A fitted model's guesses for known or invented materials (not first-principles results)

We ran ML-r2SCAN+U on the neutral v_{O} defect in CdTe₂O₅ (Pbcn) (O-rich) and found that its E_f is 2.69 eV.
When the neutral v_{O} defect in lanthanum tantalate (I4₁/a) (O-rich) is calculated with ML-DFT (r2SCAN), the E_f is 6.41 eV.